Crystal & Space group & Method & Hole effective mass m$_h$* [mₑ] \\
\hline
orthorhombic Cs$_3$AgF$_4$ & No. 31 & ML-r2SCAN meta-GGA & 4.6 \\
rhombohedral Mg$_4$SrTi$_5$O$_{15}$ & No. 166 & ML-r2SCAN meta-GGA & 2.17 \\
BiRuSbO6 & P-31c & ML-r²SCAN+U & 2.04 \\
tetragonal Rb$_3$Li$_3$NpTiF$_{14}$ & No. 139 & ML-r²SCAN+U & 48 \\